Source of all values: a machine-learned model estimating the named method's output, not calculations or measurements. Some random noise has been added.

For the first-neighbour pair formed by the Ti interstitial and a single Cr interstitial in β-Ga2O3, we find the ML-estimated HSE06 pair stabilization energy (energy saved by combining two neutral defects into a neutral complex) to be -0.01 eV.
The predicted neutral-pair binding energy for interstitial C paired with an interstitial Pd atom at nearest-neighbour distance in HfZrO4 (Pc), using ML-estimated HSE06, is 3.5 eV.
In ML-estimated HSE06, the pair binding strength (energy by which the neutral pair lies below its separate neutral constituents) associated with the 1NN complex of the Bi_O substitutional defect with a vacancy left by a missing O atom in SiO2 is about 2.45 eV.
Using ML-estimated HSE06, we find that the association energy (energy released on pairing, with all species neutral) for Ag substituting for Si with the V_C defect as its nearest neighbour in SiC (F-43m) is 4.59 eV.
In the case of the centre in Si2N2O resulting from the capture of interstitial Sc by a vacant N site, the pairing energy (isolated neutral defects minus neutral pair, positive if bound) from ML-estimated HSE06 is 3.55 eV.
When the first-neighbour pair formed by the V_Si defect and Br substituting for O in ZrSiO4 (I41/amd) is treated with ML-estimated HSE06, the neutral-pair binding energy (positive when the pair is more stable than its separate neutral parts) is 9.2 eV.
Result for an extra vanadium atom between lattice sites paired with the Ni interstitial at nearest-neighbour distance in MoS2 (P63/mmc) (remark: all defects neutral), ML-estimated HSE06 level, defect-pair binding energy: 0.60 eV.
System: the Sc-on-Si substitution as a nearest neighbour of H on the O sublattice in SiO2; functional: ML-estimated HSE06; defect-pair binding energy (all species neutral, positive for attraction): about 2.5 eV.
Going by ML-estimated HSE06, the neutral complex binding energy for a complex of H at a site normally held by Se and the Li interstitial at nearest-neighbour separation in WSe2 (P63/mmc) should be 1.3 eV.
ML-estimated HSE06 | one B atom adsorbed on the sheet and the Pd-on-Mo substitution side by side in monolayer MoS2 | defect-pair binding energy (all species neutral, positive for attraction) | about 3.5 eV
